Estimates for ideal, clean interfaces

## orthorhombic CaSO4(100) with a tetragonal NbRu(101) overlayer
estimated r2SCAN+rVV10 results
remark: this method failed a lab check: work of separation
ideal work of separation (W_sep): 0.85 J m⁻²

## Pm-3m ScPt3(110) on Pm-3m TmIn3(110)
estimated r2SCAN+rVV10 results
ideal work of separation (W_sep): 3.7 J m⁻²

## SiC(110) [F-43m] with a skutterudite CoSb3(110) overlayer
estimated r2SCAN+rVV10 results
ideal work of separation (W_sep): 1.97 J m⁻²

## Al-terminated Ti2AlC(0001)/Pt3Sn(111) interface
estimated r2SCAN+rVV10 results
remark: this method has passed no lab check, and failed one on pairs that react
separation work: 3.76 J m⁻²